At the ML-r2SCAN level, the (011) surface of Fe₅Rh₆Ga intermetallic (Immm) shows an E_vac − EF of 4.31 eV.
According to ML-HSE06, magnesium nickel technetium oxide (Mg₄Ni₂TcO₈) (Pmmn) has a predicted VBM–CBM gap of 3.27 eV.
According to ML-r2SCAN, Cu2NbSb (Fm-3m) has an E_form of 0.13 eV per atom.
According to ML-r²SCAN+rVV10, C₁₈H₁₄Br₄S₂O₆ (P-1) has a mh* of 5.5 m_0.
At the ML-r²SCAN+rVV10 level, F-43m ZnTe(110) on I4/mcm SrS2(100) (remark: this method failed a lab check) shows an interface separation energy of 0.64 J/m².
At the ML-DD-RSH-CAM level, a native Sb interstitial (Sbᵢ) in LaAgSb₂O₅ (Pc) (remark: further charges may be stable) shows a (+1/0) defect level above the top of the valence band of 2.06 eV.
At the ML-r²SCAN+rVV10 level, amorphous Bi46Hf27Si27 oxide (remark: a learned potential made the glass) shows an elastic modulus of 69 GPa.
At the ML-r²SCAN+rVV10 level, BiOCl(001) (P4/nmm) on top of SnO₂(110) (P4₂/mnm), lattice match 2 (remark: this method failed a lab check) shows an interface separation energy of 0.37 J/m².
According to ML-r2SCAN, the amorphous HfO₂/crystalline Tc₃Ti interface, interfacial oxygen 2 nm⁻² (remark: a learned potential made the glass) has a W_sep (unrelaxed) of 3.03 J/m².
According to ML-r²SCAN+rVV10, Ac6Nb3As2PtS5 (C2/m) has an E_form of -1.73 eV per atom.
At the ML-r2SCAN level, Yb on AlAs(001) shows an interface energy of -1.69 J/m².
According to ML-r2SCAN, the (Rh_Th + Th_Rh) defect complex in ThRh intermetallic (Pm-3m) (charge: 0) has a total energy change on exchanging the positions of two nearby atoms of 3.60 eV.
According to ML-r²SCAN+rVV10 with HSE06 band edges, Sc₃InN(100) (Pm-3m) on top of BaSrTi₂O₆(110) (I4mm) [perovskite (100)] (remark: this method failed a lab check) has an n-type Schottky barrier of 0.15 eV.
According to ML-r2SCAN, amorphous SiO2/HfO2 with an oxide layer of 75% Tb and 25% Pm (remark: a learned potential made the glass; this method failed a lab check; the HfO2 is largely crystalline) has a threshold voltage shift of -0.452 V.
At the ML-HSE06 level, BaMg2Cd2Te5 (P-4m2) shows a predicted VBM–CBM gap of 2.02 eV.
According to ML-r2SCAN, LaZnAsO (P4/nmm) has a mh* of 0.45 m_0.
According to ML-r²SCAN+rVV10 with HSE06 band edges, Mg₂Sn(111) (Fm-3m) on a CaAgP(10-10) (P-62m) substrate has a VBM of Mg₂Sn relative to CaAgP of -0.15 eV.
According to an ML model of a dielectric-dependent hybrid + spin-orbit coupling, the junction between Ba₀.₅Pb₀.₅Hf₀.₂₅Sn₀.₇₅O₃ and YInO₃ on a (001) LaInO₃ substrate (remark: this method failed a lab check) has a VBM of Ba₀.₅Pb₀.₅Hf₀.₂₅Sn₀.₇₅O₃ relative to YInO₃ of -0.06 eV.
According to ML-r²SCAN+rVV10, Bi₂O₂(TeO₃) (C2) has a shear modulus G of 26.6 GPa.
According to ML-rev-vdW-DF2, Na₃TlB₂F₁₂ (Cmc2₁) has a predicted VBM–CBM gap of 3.23 eV.
At the ML-HSE06 + spin-orbit coupling level, In0.25Ga0.75P/ZnSe on GaAs(001) (remark: this method failed a lab check) shows a VBM of In₀.₂₅Ga₀.₇₅P relative to ZnSe of 0.49 eV.
At the ML-r²SCAN+rVV10 level, Na₂S(110) (Fm-3m) on top of Co₂MnAl(110) (Fm-3m) (remark: this method failed a lab check) shows an interface separation energy of 1.32 J/m².
At the ML-r2SCAN level, Cd(BF4)F (C2/c) shows a static dielectric constant κ of 4.80.
According to ML-r²SCAN+rVV10, one sodium and one scandium atom with their lattice sites swapped in trigonal ScNaP<sub>2</sub>Se<sub>6</sub> (P-31c) (charge: 0) has a total energy change on exchanging the positions of two nearby atoms of 1.27 eV.